A Li_{Mg} center in MgSiO3 [No. 148] was studied in ML-DFT-HSE06 (remark: further charges may be stable), where its E(0/-1) - E_VBM equals 0.83 eV.
Ba and As on each other's sites in BaAs2 [No. 7] (charge: 0) was studied in ML-r2SCAN+rVV10, where its E_f (close antisite pair) equals 3.28 eV.
a MoW2B4(100) slab [No. 4] was studied in ML-RPBE, where its energy of nitrogen adsorption with the revised Perdew–Burke–Ernzerhof (RPBE) functional equals -0.87 eV.
Within ML-r2SCAN+rVV10, Zr2Ni2AlSb [No. 122] (temperature: 300) is found to have a directionally averaged lattice thermal conductivity κ_l at 300 K for a monoisotopic composition (Peierls–Boltzmann equation, r2SCAN) of 13.3 W m-1 K-1.
amorphous Si-B-Hf-O-N (cation ratio Si:B:Hf = 69:16:15, N/(N+O) = 0.5) was studied in ML-DFT-r2SCAN (remark: a learned potential made the glass), where its static k value equals 7.7.
Li2PtAl2 [No. 164] was studied in ML-DFT-r2SCAN, where its estimated VBM–CBM gap equals 0.00 eV.
the GaTe monolayer/Bi (0001) interface was studied in ML-r2SCAN+rVV10 with HSE06 band edges (remark: this method failed a lab check), where its Schottky barrier to the conduction band equals 0.44 eV.
Within ML-r2SCAN+rVV10, a Ba6Nb3AlN10(010) slab [No. 36] is found to have a surface energy γ of 0.74 J/m².
Os2TaSi [Fm-3m] was studied in ML-r2SCAN+rVV10, where its bulk modulus B equals 312 GPa.
Within ML-r2SCAN with HSE06 band edges, the ZnO (10-10)–CaPb3 interface (remark: this method failed a lab check) is found to have a Schottky barrier to the conduction band of -0.14 eV.
an ordered RbGa0.5Al0.5Sn2(001) slab [No. 5] (from the bulk band edges) was studied in ML-DFT-r2SCAN, where its VBM depth below vacuum equals 2.96 eV.
Within ML-DFT-r2SCAN, the (110) surface of LiHfCoSn [F-43m] is found to have a VBM depth below vacuum of 3.60 eV.
Within ML-DFT-r2SCAN, ordered Ga0.25Al0.75P [No. 25] is found to have a G of 52 GPa.
A V_{Ba} center in Ba3Al2P4 [No. 62] was studied in ML-DFT-HSE06 (remark: further charges may be stable), where its E(0/-1) - E_VBM equals 0.23 eV.
Within an ML model of a dielectric-dependent hybrid+SOC, a PbHf0.75Ti0.25O3/BaSnO3 heterostructure, strained to BiScO3 (001) (remark: this method failed a lab check) is found to have an electron barrier from PbHf0.75Ti0.25O3 into BaSnO3 of -1.24 eV.
amorphous Te90Nb10 oxynitride with 32% N was studied in ML-r2SCAN with HSE06's shift (remark: a learned potential made the glass; this method failed a lab check), where its estimated Tauc gap equals 2.77 eV.
ordered Zn0.5Cd0.5O [No. 123] was studied in ML-r2SCANh, where its clamped-ion dielectric permittivity ε(∞) equals 5.18.
A V_{Er} center in ErBi2O4Cl [No. 123] (Δμ at the growth limit of lowest defect ΔH_f) was studied in ML-r2SCAN with HSE06 band edges (remark: further charges may be stable), where its E_form (E_F at midgap) equals 5.13 eV.
Ra2SnTiO6 [No. 38] was studied in ML-DFT-r2SCAN, where its bulk modulus B equals 137 GPa.
Within ML-r2SCAN with HSE06's shift, amorphous Ag27Te55Se18 (remark: a learned potential made the glass; this method failed a lab check) is found to have an estimated Tauc gap of 0.39 eV.
ZrSn2O6 [Pmn21] was studied in ML-DD-RSH-CAM with spin-orbit coupling, where its estimated VBM–CBM gap equals 4.87 eV.
Within ML-r2SCAN+rVV10 with HSE06 band edges, the Ho (10-10)/PbO (100) interface (remark: this method failed a lab check; 4f levels left out) is found to have a Schottky barrier to the conduction band of 0.31 eV.
HfSn2O6 [P6222] was studied in ML-DFT-HSE06, where its estimated VBM–CBM gap equals 3.89 eV.
Within ML-DFT-r2SCAN, Ru3Tc/ZrO2, with 2 interfacial O atoms per nm² (remark: a learned potential made the glass; this method failed a lab check) is found to have an effective metal work function of 4.52 eV.